Surrogate-model predictions

estimated r²SCAN+rVV10 predicts that Pnma Ir2Si(010) on Cc Cu2GeS3(010) (remark: this method failed a lab check: work of separation) has an interfacial work of separation of 2 J/m^2. estimated r²SCAN+rVV10 predicts that Fm-3m AcH2 (110)/F-43m GaAs (110) (remark: this method failed a lab check: work of separation) has an interfacial work of separation of 1.4 J/m^2.